| Compound | Space group | Method | Plasma energy [eV] |
|---|---|---|---|
| rhombohedral Os₃WZr₂ | R3̄m, no. 166 | ML-r²SCAN | 3.87 |
| Co2GeAl | P4/mmm | ML-r²SCAN | 5.39 |
| cubic InRe₆Ge | Pm3̄, no. 200 | ML-r²SCAN | 4.22 |
| Ba6SbO4 | Cmcm | ML-r2SCAN+rVV10 | 1.26 |
| Mg3RuPd2In3 | P-62m | ML-r²SCAN | 4.15 |
| WNi4Al4 | Pm | ML-r²SCAN | 3.35 |
| tetragonal Zn₅Au₂Rh | I4/mmm, no. 139 | ML-r²SCAN | 6.43 |
| tetragonal PtLa₂Ge₂ | P4₁2₁2, no. 92 | ML-r²SCAN | 1.56 |
| orthorhombic Cu₄Co₃Hf₂ | Fmmm, no. 69 | ML-r²SCAN | 3.48 |
| Pd4Ga3Ge | R3 | ML-r²SCAN | 4.61 |
| orthorhombic BiPb₂CaLi₆ | Immm, no. 71 | ML-r²SCAN | 3.58 |
| orthorhombic Mg₆CaBa₅ | Immm, no. 71 | ML-r²SCAN | 2.96 |
| Nb2AuPt | P21 | ML-r²SCAN | 4.32 |
| hexagonal V₂Ru₃Zr₃B | P6̄2m, no. 189 | ML-r²SCAN | 2.57 |
| orthorhombic In₃CuF | Cmmm, no. 65 | ML-r2SCAN+rVV10 | 5.29 |
| orthorhombic Mg₁₃Ge₃ | Amm2, no. 38 | ML-r²SCAN | 4.43 |